Machine-learning estimates, not calculations

Formula; Theory; Remark; Result
orthorhombic CuSbS2(001)/hexagonal CdSe(10-10) junction; ML-r2SCAN+rVV10; -; work of interfacial separation 0.42 J/m2
P63/mmc Ta2GaC(0001) on Pm-3m VIr3(100); ML-r2SCAN+rVV10; -; work of interfacial separation 6.77 J/m2
orthorhombic YGe(001)/cubic LaRu2(100) junction; ML-r2SCAN+rVV10; -; work of interfacial separation 2.44 J/m2
IrSi(011) (MnP type) with an Ir(001) overlayer; ML-r2SCAN+rVV10; this method has passed no lab check, and failed one on pairs that react; work of separation (WoS) 4.48 J/m2
Pm-3m Ni3Ge(100) on P4/nmm ThOS(001); ML-r2SCAN+rVV10; this method failed a lab check: work of separation; work of interfacial separation 2.43 J/m2
orthorhombic SrNbO3(010)/tetragonal Si3Ge(112) [diamond structure (110)] junction; ML-r2SCAN+rVV10; this method failed a lab check: work of separation; work of interfacial separation 1.81 J/m2
trigonal TiTe2(0001)/rock-salt LiF(100) junction; ML-r2SCAN+rVV10; this method failed a lab check: work of separation; work of interfacial separation 0.17 J/m2
Ni(001) on KMgF3(110) (cubic perovskite structure); ML-r2SCAN+rVV10; this method failed a lab check: a work of adhesion's change between two substrates; work of separation (WoS) 0.65 J/m2
cubic YPt3(100)/B2 HoRh(110) junction; ML-r2SCAN+rVV10; -; work of interfacial separation 3.81 J/m2
P63/mmc Mg(0001) on Pbca ZnAs(010); ML-r2SCAN+rVV10; this method failed a lab check: work of separation; work of interfacial separation 1.25 J/m2
MgAl2O4(001) (spinel type) with a Rh(111) overlayer; ML-r2SCAN+rVV10; this method failed a lab check: a work of adhesion's change between two substrates; work of separation (WoS) 1.13 J/m2
P63/mmc NiSb(10-10) on I-42d CaGeN2(001); ML-r2SCAN+rVV10; this method failed a lab check: work of separation; work of interfacial separation 1.05 J/m2
hexagonal Mg(0001)/tetragonal LaOF(101) junction; ML-r2SCAN+rVV10; this method failed a lab check: work of separation; work of interfacial separation 0.61 J/m2
cubic MgAl2O4(100)/tetragonal Ba2SnO4(001) junction; ML-r2SCAN+rVV10; -; work of interfacial separation 1.38 J/m2
hexagonal Ti5Si3(10-11)/orthorhombic CoB(210) junction; ML-r2SCAN+rVV10; -; work of interfacial separation 4.11 J/m2
Fm-3m NbC(100) on P213 RhSi(100); ML-r2SCAN+rVV10; -; work of interfacial separation 2.87 J/m2
trigonal Ni2In3(01-11)/brownmillerite Ba2In2O5(100) junction; ML-r2SCAN+rVV10; this method failed a lab check: work of separation; work of interfacial separation 2.33 J/m2
body-centered tetragonal In(110)/tetragonal TiAlN2(110) [rock salt (100)] junction; ML-r2SCAN+rVV10; -; work of interfacial separation 0.83 J/m2
P-6m2 WC(10-10) on Pm-3m YPd3(100); ML-r2SCAN+rVV10; -; work of interfacial separation 4 J/m2
tetragonal TaP(001)/cubic SrSe(100) junction; ML-r2SCAN+rVV10; this method failed a lab check: work of separation; work of interfacial separation 1.37 J/m2
R32 Ni3Se2(01-12) on P63/mmc AgAlO2(10-10); ML-r2SCAN+rVV10; this method failed a lab check: work of separation; work of interfacial separation 0.4 J/m2
CoSi(110) (FeSi type) with an Al(001) overlayer; ML-r2SCAN+rVV10; this method has passed no lab check, and failed one on pairs that react; work of separation (WoS) 2.43 J/m2
Cmc21 Si2N2O(010) on Cmcm Ca3VN3(010); ML-r2SCAN+rVV10; -; work of interfacial separation 2.61 J/m2
rhombohedral LaCuO2(01-12)/hexagonal InN(11-20) junction; ML-r2SCAN+rVV10; -; work of interfacial separation 1.03 J/m2